A fitted model's guesses for materials that may not exist.

[ML-r2SCAN+rVV10] Y4GeSbSe2 [P2/m]: interband contribution to ε2 at 1 eV = 1.37